A fitted model's guesses (not calculations).

| Crystal | Symmetry | System | Functional | Remark | Result |
|---|---|---|---|---|---|
| potassium copper sulfide (KCuS4) | #15 | Gd-for-Cu substitution (GdCu) | an ML model of the study of a defect (r²SCAN, against HSE06's band edges) | further charges may be stable | energy of formation of the defect with the Fermi energy at the gap centre, in the growth limit that favours it 2.8 eV |
| Ag2MgSiTe4 | #121 | P interstitial (P_i), in the growth environment that most promotes this defect | ML-r²SCAN+rVV10 with HSE06 band edges | further charges may be stable | defect formation energy at mid-gap 2.1 eV |
| actinium niobium oxide (AcNbO4) | #88 | Ac interstitial (Ac_i), in the growth environment that most promotes this defect | ML-r²SCAN with HSE06 band edges | further charges may be stable | defect formation energy at mid-gap 3.0 eV |
| Sr4Se3S | Pmn21 | As on S's site | an ML model of the study of a defect (r²SCAN+rVV10, against HSE06's band edges) | further charges may be stable | energy of formation of the defect with the Fermi energy at the gap centre, in the growth limit that favours it 0.6 eV |
| aluminum palladium selenide (Al2Pd2Se5) | #99 | Sb-for-Se substitution (SbSe), in the growth environment that most promotes this defect | ML-r²SCAN+rVV10 with HSE06 band edges | further charges may be stable | defect formation energy at mid-gap 1.7 eV |
| CaGa2O4 | P21/c | Tb on Ca's site | an ML model of the study of a defect (r²SCAN, against HSE06's band edges) | further charges may be stable | energy of formation of the defect with the Fermi energy at the gap centre, in the growth limit that favours it -0.9 eV |
| zinc disulfide | #14 | S vacancy (VS), in the growth environment that most promotes this defect | ML-r²SCAN with HSE06 band edges | further charges may be stable | defect formation energy at mid-gap 0.8 eV |
| gallium nitride | #186 | I interstitial (I_i), in the growth environment that most promotes this defect | ML-r²SCAN with HSE06 band edges | further charges may be stable | defect formation energy at mid-gap 8.7 eV |
| cadmium beryllium telluride (CdBeTe2) | #122 | Li-for-Cd substitution (LiCd), in the growth environment that most promotes this defect | ML-r²SCAN+rVV10 with HSE06 band edges | further charges may be stable | defect formation energy at mid-gap -0.4 eV |
| niobium iridium gallium antimonide (Nb2Ir2GaSb) | #122 | Te-for-Sb substitution (TeSb), in the growth environment that most promotes this defect | ML-r²SCAN with HSE06 band edges | further charges may be stable | defect formation energy at mid-gap 0.1 eV |
| chalcopyrite-type zinc tin antimonide | - | Ga-for-Sn substitution (GaSn), in the growth environment that most promotes this defect | ML-r²SCAN+rVV10 with HSE06 band edges | further charges may be stable | defect formation energy at mid-gap -0.1 eV |
| barium magnesium gallium phosphide (Ba2MgGa2P4) | #12 | O-for-P substitution (OP), in the growth environment that most promotes this defect | ML-r²SCAN with HSE06 band edges | further charges may be stable | defect formation energy at mid-gap 1.5 eV |
| BaZnSbTe4 | #14 | Na-for-Te substitution (NaTe) | an ML model of the study of a defect (r²SCAN, against HSE06's band edges, with one trapped carrier's self-interaction removed) | further charges may be stable | energy of formation of the defect with the Fermi energy at the gap centre, in the growth limit that favours it 1.3 eV |
| calcium lanthanum gallium sulfide (CaLaGa3S7) | #4 | Pd-for-Ga substitution (PdGa), in the growth environment that most promotes this defect | ML-r²SCAN with HSE06 band edges | further charges may be stable | defect formation energy at mid-gap 1.5 eV |
| ordered Mg0.5Hg0.25Zn0.25Se | #121 | Al-for-Mg substitution (AlMg), in the growth environment that most promotes this defect | ML-r²SCAN+rVV10 with HSE06 band edges | further charges may be stable | defect formation energy at mid-gap -0.2 eV |
| ZnIn4P4S | #160 | Sb-for-P substitution (SbP) | an ML model of the study of a defect (r²SCAN+rVV10, against HSE06's band edges) | further charges may be stable | energy of formation of the defect with the Fermi energy at the gap centre, in the growth limit that favours it 0.3 eV |